Estimates for ideal, clean interfaces

crystal & functional & remark & result \\
\hline
Hf(0001) on a TiSi$_2$(010) (C54 type) substrate & surrogate r²SCAN+rVV10 & this method has passed no lab check, and failed one on pairs that react & ideal work of separation (W$_{sep}$) 3.98 J/m2 \\
t-HfO2 (100) covered by tetragonal K2PtCl4 (201) & surrogate r²SCAN+rVV10 & - & separation work 0.59 J/m2 \\
Fd$\bar{3}$m LuIr$_2$(111)/Im$\bar{3}$m W(100) stack & surrogate r²SCAN+rVV10 & - & separation work 5.52 J/m2 \\
Pm$\bar{3}$n V$_3$Si(110)/Im$\bar{3}$m Mo(100) stack & surrogate r²SCAN+rVV10 & - & separation work 6.17 J/m2 \\
I4/mmm BaO$_2$(001)/P$\bar{4}$m2 Si$_3$Ge(110) [diamond structure (100)] stack & surrogate r²SCAN+rVV10 & - & separation work 2.28 J/m2 \\
R-3m RbTbSe2(0001) on R-3m Bi2GeTe4(0001) & surrogate r²SCAN+rVV10 & - & separation work 0.28 J/m2 \\
Pm-3m YZn(100) on P63/mmc Er(0001) & surrogate r²SCAN+rVV10 & - & separation work 2.69 J/m2 \\
Pnma Ca$_2$Sn(100)/Fm$\bar{3}$m HoN(100) stack & surrogate r²SCAN+rVV10 & - & separation work 0.95 J/m2 \\
P4/mmm CoPt(101)/P3$_1$21 Te(10$\bar{1}$0) stack & surrogate r²SCAN+rVV10 & this method failed a lab check: work of separation & separation work 1.66 J/m2 \\
Im$\bar{3}$m V(100)/Fm$\bar{3}$m ScAs(100) stack & surrogate r²SCAN+rVV10 & - & separation work 2.39 J/m2 \\
R$\bar{3}$m LiPb(10$\bar{1}$1)/Fd$\bar{3}$m LaRu$_2$(110) stack & surrogate r²SCAN+rVV10 & - & separation work 2.17 J/m2 \\
P6$_3$/mmc Ti$_2$GaC(0001)/P$\bar{6}$2m Pd$_2$Si(0001) stack & surrogate r²SCAN+rVV10 & - & separation work 4.21 J/m2 \\
Fm$\bar{3}$m HfB$_{12}$(100)/Fd$\bar{3}$m LaRh$_2$(110) stack & surrogate r²SCAN+rVV10 & - & separation work 3.81 J/m2 \\
Cmce CoGe2(110) on F-43m ZnSe(110) & surrogate r²SCAN+rVV10 & this method failed a lab check: work of separation & separation work 0.85 J/m2 \\
Pd(111) on a molybdenum disilicide-structured MoSi$_2$(110) substrate & surrogate r²SCAN+rVV10 & this method has passed no lab check, and failed one on pairs that react & ideal work of separation (W$_{sep}$) 4.16 J/m2 \\
Fddd TiSi$_2$(010)/P6$_3$/mcm Ti$_5$Si$_3$(0001) stack & surrogate r²SCAN+rVV10 & - & separation work 3.68 J/m2 \\